Surrogate-model predictions

When a film of TaO2(110) on InGaN2(010) [wurtzite (10-10)] is calculated with ML-r2SCAN+rVV10 (remark: this method failed a lab check: work of separation), the work of separation is 2.15 J/m².
We ran ML-r2SCAN+rVV10 on a film of NiGe(101) on AgScSe2(0001) (remark: this method failed a lab check: work of separation) and found that its work of separation is 1.35 J/m².